Neural-network predictions for materials that may not exist.

Calculations on CaNiSb<sub>2</sub>Pt (R3m) with ML-r2SCAN meta-GGA yield a bulk modulus B of 88 GPa.

With ML-r2SCAN+U and HSE06, we obtain for double perovskite Ca<sub>2</sub>FeTaO<sub>6</sub> a high-frequency dielectric constant of 4.5.